Learned estimates of DFT results for real and hypothetical materials (not calculations)

Calculations on Rb4CaBr6 in Cmme with ML-r2SCAN+rVV10 yield a lattice vibrational free energy at 298 K of -78 meV/atom.
Calculations on cubic Ag$_{6}$ZrWS$_{8}$ in F$\bar{4}$3m with ML-DFT-r2SCAN yield a lattice vibrational free energy at 298 K of -32 meV/atom.
Calculations on CoSb2F12 in P-1 with ML-r2SCAN+U yield a lattice vibrational free energy at 298 K of 21 meV/atom.
With ML-r2SCAN+U, we obtain for tetragonal Y$_{2}$Zr$_{2}$Mo$_{2}$O$_{13}$ in P4/mbm a lattice vibrational free energy at 298 K of 40 meV/atom.